| Crystal | Symmetry | Method | Plasma frequency ω$_{p}$ [eV] |
|---|---|---|---|
| FeCoCu$_{6}$Ir$_{4}$Pt$_{6}$ | Fmmm | ML-DFT (r2SCAN) | 4.07 |
| AuZn$_{5}$ | C2/m | ML-DFT (r2SCAN) | 8.22 |